Estimates from a network trained on simulations for known or invented materials (not simulated directly):

Formula & Symmetry & System & Theory & Remark & Result \\
\hline
Cs$_2$C$_2$ (cesium acetylide) & P$\bar{6}$2m & phosphorus atom occupying a carbon lattice site & ML-DD-RSH-CAM & further charges may be stable & trap level E$_t$ − E$_v$ (+/0) 3.6 eV \\
HgZnSe$_2$ & I$\bar{4}$2d & nitrogen atom occupying a selenium lattice site, in the growth regime where the defect forms most readily & ML-r2SCAN with HSE06 band edges & further charges may be stable & defect formation energy with E$_F$ halfway between the VBM and CBM 3.4 eV \\